Estimated by a model fitted to DFT

| crystal | system | method | association energy (positive = bound) for Ba(Al)¹⁺ + Te(O)³⁺ ⇌ (Ba(Al)-Te(O))⁴⁺ [eV] |
|---|---|---|---|
| sapphire (Al₂O₃) | tellurium-barium pair (Te(O)–Ba(Al)) | ML-estimated HSE06 | 3.08 |